Fe5Cu3 (No. 119); ML-r²SCAN; imaginary part of the dielectric function at 633 nm 17
Ta3B3C (No. 63); ML-r²SCAN; imaginary part of the dielectric function at 633 nm 27
CaPtGa (No. 44); ML-r²SCAN; imaginary part of the dielectric function at 633 nm 15
LaFe2Al2 (I4/mmm); ML-r²SCAN; imaginary part of the dielectric function at 633 nm 20
Cu2InSnTe4 (I-42m); ML-r2SCAN+rVV10; imaginary part of the dielectric function at 633 nm 6
BaCu3As3 (No. 223); ML-r²SCAN; imaginary part of the dielectric function at 633 nm 7
MoAl (No. 12); ML-r²SCAN; imaginary part of the dielectric function at 633 nm 22
La3Mn7Ag2 (No. 166); ML-r²SCAN; imaginary part of the dielectric function at 633 nm 19
SrCu5Sn4Pd (Fmmm); ML-r²SCAN; imaginary part of the dielectric function at 633 nm 21
Mn2RhGa (No. 216); ML-r²SCAN; imaginary part of the dielectric function at 633 nm 15
Nb5Ag4Si4 (No. 87); ML-r²SCAN; imaginary part of the dielectric function at 633 nm 20
Mo2WRh (No. 123); ML-r²SCAN; imaginary part of the dielectric function at 633 nm 38
CaTiAg (No. 62); ML-r²SCAN; imaginary part of the dielectric function at 633 nm 16
LaMgNi3Ge4Pd (No. 115); ML-r²SCAN; imaginary part of the dielectric function at 633 nm 14
MoNi2Nb (Pmm2); ML-r²SCAN; imaginary part of the dielectric function at 633 nm 28
Sc2GaAl3 (No. 69); ML-r²SCAN; imaginary part of the dielectric function at 633 nm 23
Ba5SrIn3 (No. 193); ML-r²SCAN; imaginary part of the dielectric function at 633 nm 12
Au2ZnSi2 (C2/m); ML-r²SCAN; imaginary part of the dielectric function at 633 nm 24
HfNbIn2 (No. 123); ML-r²SCAN; imaginary part of the dielectric function at 633 nm 16
Ca2MnGa5Rh2 (Cmcm); ML-r²SCAN; imaginary part of the dielectric function at 633 nm 18
Y3Au2Zn9 (No. 71); ML-r²SCAN; imaginary part of the dielectric function at 633 nm 17
Tl4TeSe2 (No. 59); ML-r²SCAN; imaginary part of the dielectric function at 633 nm 10
Sr6ScMnFeCo (P-4m2); ML-r2SCAN+rVV10; imaginary part of the dielectric function at 633 nm 11
Ba3Pd4Rb4 (No. 217); ML-r²SCAN; imaginary part of the dielectric function at 633 nm 9
Ba3YAl8 (No. 156); ML-r²SCAN; imaginary part of the dielectric function at 633 nm 21
Ca2La4Ti6BIr6N2 (No. 2); ML-r²SCAN; imaginary part of the dielectric function at 633 nm 16
CaLa2In2 (No. 123); ML-r²SCAN; imaginary part of the dielectric function at 633 nm 16
Ti2MnFeGe2Pd2 (No. 216); ML-r²SCAN; imaginary part of the dielectric function at 633 nm 21
SrScMnAlGa5Pd2 (No. 129); ML-r²SCAN; imaginary part of the dielectric function at 633 nm 21
ZrNbNi4 (No. 6); ML-r²SCAN; imaginary part of the dielectric function at 633 nm 26
CaAuZn11 (No. 12); ML-r²SCAN; imaginary part of the dielectric function at 633 nm 24
Sc2Zr3Sn3 (No. 160); ML-r²SCAN; imaginary part of the dielectric function at 633 nm 20